Estimates, from a fitted model

# ML-estimated band gap [electron-volts]; ML-estimated bulk modulus [GPa]
Gd2(WO4)3 = 4.44, 73
KDy(SeO3)2 = 4.82, 33.4
Ca0.0768Cu1.8432N0.12O0.96 [Pn-3m] = 2.21, 107
NbBrTe2O7 = 2.92, 38.2
Sr0.752PdPb0.188O2 = 1.25, 111
AsBi3Eu3S9 = 1.13, 45.0
Sr4SmHfRhO9 = 2.60, 125
Cs2NbRbS4 = 3.20, 16.7
Sm6Sn4S17 = 1.50, 79
Zr0.6Tb0.4NiBi = 0.22, 101
CaMg1.84N2Zn0.16 = 3.14, 105
TbAs3O9 = 4.65, 79
MgAg2SiS4 = 3.27, 62
Cs3CoO3 = 1.55, 26.4
SrReH9 [P63/mmc] = 3.72, 26.4
ScTiAgSe4 [Imma] = 0.46, 67
BeIn2S4 = 2.77, 62
K2La6Fe2Cu3S16 = 1.00, 60
CsLa(MoO4)2 = 4.00, 54
NdV2InO8 = 3.01, 106
Y3Li3Se3Sb2S6 = 1.68, 44.9
Mg3Tl2Te4 = 1.84, 24.4
ZnGeP1.24As0.76 = 1.79, 76
RbV(AgS2)2 = 1.59, 27.5
Cu3NbS3.82Se0.18 = 2.54, 43.5
Cd2FeF6 = 4.17, 90
Cd2Pb0.7Ca0.3O4 = 2.08, 134
InSb0.79As0.21 = 0.13, 49.5
Bi2Mn1.8Pd0.2O7 [Fd-3m] = 1.28, 129
In7LiSe11 = 1.66, 33.8
Rb0.05K0.95V2I3O13 = 2.28, 33.3
KH3Te2S6 = 2.42, 14.3